Surrogate-model predictions

[surrogate r²SCAN] monoclinic HfO₂, interstitial yttrium diffusion, charge state +3: migration barrier = 2.35 eV
[surrogate r²SCAN] bulk 2H-MoS₂, interstitial ruthenium diffusion, charge state 0: migration barrier = 1.32 eV
[ML-predicted HSE06] wurtzite BeO, interstitial tungsten diffusion, charge state +2: migration barrier = 2.43 eV
[estimated r²SCAN] monoclinic ZrO₂, interstitial cobalt diffusion, charge state +3: migration barrier = 3.45 eV
[estimated r²SCAN] cuprite Cu₂O, interstitial palladium diffusion, charge state +1: migration barrier = 0.56 eV
[ML-r²SCAN] θ-Al₂O₃, interstitial germanium diffusion, charge state -2: migration barrier = 0.62 eV
[ML-estimated r²SCAN] rutile TiO₂, interstitial molybdenum diffusion, charge state +4: migration barrier = 1.58 eV
[ML-predicted HSE06] orthorhombic YF₃, interstitial sulfur diffusion, charge state -2: migration barrier = 1 eV
[surrogate r²SCAN] zircon-type HfSiO₄, vacancy-mediated nitrogen diffusion on the oxygen sublattice, charge state +3: migration barrier = 2.14 eV
[ML-predicted r²SCAN] diamond-cubic C, interstitial yttrium diffusion, charge state +3: migration barrier = 2.7 eV
[surrogate HSE06] zinc-blende CdTe, interstitial cobalt diffusion, charge state 0: migration barrier = 0.36 eV
[ML-estimated r²SCAN] zinc-blende InP, interstitial nickel diffusion, charge state 0: migration barrier = 0.74 eV
[estimated HSE06] CaF2 in Fm-3m, B migration by the interstitial mechanism, fluorite-type, charge +1: migration barrier = 0.94 eV
[surrogate r²SCAN] Nb in Im-3m, Ga migration by the vacancy mechanism, bcc, on Nb's site, paired with a vacancy of Nb: migration barrier = 1.02 eV
[ML-estimated r²SCAN] hexagonal La₂O₃, interstitial niobium diffusion, charge state +2: migration barrier = 1.74 eV
[estimated r²SCAN] fluorite-type CoSi₂, vacancy-mediated oxygen diffusion on the cobalt sublattice: migration barrier = 3.86 eV
[ML-predicted HSE06] β-Ga₂O₃, interstitial helium diffusion, charge state +2: migration barrier = 0.96 eV
[ML-r²SCAN] zinc-blende ZnSe, vacancy-mediated sulfur diffusion on the selenium sublattice, charge state +2: migration barrier = 1.52 eV
[estimated HSE06] SrTiO3 in I4/mcm, I migration by the vacancy mechanism, tetragonal, on O's site, paired with a vacancy of O, charge +3: migration barrier = 1.24 eV
[ML-predicted r²SCAN] GaP in F-43m, S migration by the interstitial mechanism, zinc-blende, charge 0: migration barrier = 0.93 eV
[ML-predicted HSE06] diamond-cubic Si, vacancy-mediated sodium diffusion on the silicon sublattice, charge state -1: migration barrier = 2.34 eV
[ML-estimated r²SCAN] zircon-type ZrSiO₄, vacancy-mediated carbon diffusion on the oxygen sublattice, charge state 0: migration barrier = 2.58 eV
[surrogate r²SCAN] fcc Rh, vacancy-mediated chlorine diffusion on the rhodium sublattice: migration barrier = 1.31 eV
[ML-HSE06] rhombohedral LiTaO₃, interstitial zirconium diffusion, charge state +4: migration barrier = 2.56 eV